Estimates for ideal, clean interfaces

Compound & Functional & Remark & Ideal work of separation [J/m2] \\
\hline
La₂BiO₂(103) with a Ta₂Ni(101) overlayer & estimated r2SCAN+rVV10 & - & 2.34 \\
Sm₂O₂S(011̄1) with a MgSiN₂(100) overlayer & estimated r2SCAN+rVV10 & - & 1.69 \\
Si₂N₂O(010) with a LiNbO₂(0001) overlayer & estimated r2SCAN+rVV10 & - & 1.14 \\
TaB₂(101̄2) with an YbSi₂(112̄0) overlayer & estimated r2SCAN+rVV10 & - & 2.77 \\
P41212 SiO2(001) on Fd-3m ZnAl2S4(100) & estimated r2SCAN+rVV10 & - & 2.43 \\
Ca₂Al₂O₅(010) with a V₂AlC(0001) overlayer & estimated r2SCAN+rVV10 & this method failed a lab check: work of separation & 2.4 \\
BaCu₂O₂(100) with a LiZnP(110) overlayer & estimated r2SCAN+rVV10 & - & 1 \\
Hf₅Ge₃(0001) with a PdSi(101) overlayer & estimated r2SCAN+rVV10 & - & 3.28 \\
InN(112̄0) with a SrH₂(001) overlayer & estimated r2SCAN+rVV10 & - & 1.24 \\
PtGe(001) with a fcc Co(110) overlayer & estimated r2SCAN+rVV10 & - & 3.14 \\
Pb(111) bonded to Li₂SiO₃(100) & estimated r2SCAN+rVV10 & this method failed a lab check: a work of adhesion's change between two substrates & 0.28 \\
SiO₂(100) [P4₁2₁2] with a TaTe₄(100) overlayer & estimated r2SCAN+rVV10 & this method failed a lab check: work of separation & 1.04 \\
P21/c Co2Al9(001) on I-42d ZnSnSb2(100) & estimated r2SCAN+rVV10 & this method failed a lab check: work of separation & 1.38 \\
I4/mcm Co2B(110) on Fm-3m Na2Se(111) & estimated r2SCAN+rVV10 & this method failed a lab check: work of separation & 0.89 \\
Pd₃Te₂(010) with a LaGa₂(101̄1) overlayer & estimated r2SCAN+rVV10 & - & 2.17 \\
InGaP₂(112) [zincblende (110)] with a RuSe₂(100) overlayer & estimated r2SCAN+rVV10 & - & 0.93 \\